# Output of a DFT surrogate (not first-principles results)

ML-DFT (r2SCAN) predicts that Zn5Ca4La [P4/mmm] has a shear modulus of 24.8 GPa.
ML-hybrid DFT (HSE06) gives Te16As24Se5 [Cmm2] a predicted band gap of 0.88 eV.
ML-DFT (r2SCAN) predicts that SnScLiF6 [P312] (at T = 300 K) has an isotopically pure lattice thermal conductivity of 1.21 W/(m K).
ML-DFT (PBEsol) predicts that Be2Nb3Zr2B8Sb2 [P-3m1] has a shear modulus of 81 GPa.
ML-DFT (r2SCAN) predicts that a (01-15)-oriented Ni2Co7Be17Ti2 surface [R3m] has a surface energy of 2.69 J/m2.
ML-r2SCAN with HSE06 band edges gives S replacing N in Cd(C5H3O2N2)(N3) [P21/c] (remark: further charges may be stable) a transition level above valence band (+1/0) of 2.72 eV.
ML-r2SCAN+rVV10 with HSE06 band edges predicts that monolayer α-In2Se3 (octahedral In down) on NiAl(110) (remark: this method failed a lab check) has an electron barrier of -0.15 eV.
ML-r2SCAN+rVV10 gives Ga2InSbS6 [P21/c] a predicted band gap of 2.06 eV.
ML-DFT (r2SCAN) gives Au6ScY2 [C2/m] a plasma frequency of 3.87 eV.
an ML model of a dielectric-dependent hybrid + spin-orbit coupling gives the calcium stannate/Sr0.5Ba0.5HfO3 heterojunction on a (001) GdScO3 substrate (remark: this method failed a lab check) a hole barrier from the first layer into the second of -0.33 eV.
ML-DFT (r2SCAN) predicts that the CaBi2/3C-SiC (100) contact has an interface energy of 1.48 J/m².
ML-DFT (r2SCAN) predicts that AgCu5VTe4PS4 [P-1] has a static dielectric constant of 13.9.
ML-hybrid DFT (HSE06) predicts that the (11-22) facet of HgTe (mercury(II) telluride) [P6422] (from the bulk band edges) has an ionization potential of 5.32 eV.
ML-DFT (r2SCAN) gives Hf2Rh2Al [Immm] a plasma frequency of 4.44 eV.
ML-HSE06 with spin-orbit coupling where it matters, averaged at 300 K, over all directions gives Cd3Tl2Te4 [C2/c] a mean hole mass in HSE06 of 0.50 mₑ.
ML-hybrid DFT (HSE06) predicts that NaSr2O5P [I4/mcm] has a predicted band gap of 5.00 eV.